Estimates, from a fitted model

compound | ML-estimated θ_D [kelvins]
HfTaZr: 160
LuAs₂Rh₅ [I4/mmm]: 280
Ga₂InSb₃: 240
EuNi₀.₀₉B₀.₃₂Pd₂.₉₁: 230
InCoS₃: 280
PrCr₄As₁₂: 350
V₃PbC₂ [P6₃/mmc]: 410
LaGd: 150